Surrogate-model predictions

When Fm-3m YP(100) on Fm-3m NaCl(100) is calculated with ML-r2SCAN+rVV10 (remark: this method failed a lab check: work of separation), the ideal work of separation is 0.79 J/m^2.
When V3B4(112) [Immm] on top of PtSi(100) [Pnma] is calculated with ML-r2SCAN+rVV10, the ideal work of separation is 3.08 J/m^2.
When Cmcm YGe(111) on Pm-3m ZrRh3(111) is calculated with ML-r2SCAN+rVV10, the ideal work of separation is 3.2 J/m^2.
We ran ML-r2SCAN+rVV10 on P42/mnm Ti2N(111) on R-3m Y2C(0001) and found that its ideal work of separation is 2.47 J/m^2.
When Ni3N(0001) [P6_322] on top of SrAgP(0001) [P6_3/mmc] is calculated with ML-r2SCAN+rVV10 (remark: this method failed a lab check: work of separation), the ideal work of separation is 2.5 J/m^2.
When Cu2ZnSiS4(010) [Pmn2_1] on top of CdSe(110) [F-43m] is calculated with ML-r2SCAN+rVV10, the ideal work of separation is 0.58 J/m^2.
When I-42m Cu2ZnGeS4(001) on F-43m GaP(110) is calculated with ML-r2SCAN+rVV10, the ideal work of separation is 0.58 J/m^2.
When Pd3Sn(111) [Pm-3m] on top of Ta2Ni(211) [I4/mcm] is calculated with ML-r2SCAN+rVV10, the ideal work of separation is 4.02 J/m^2.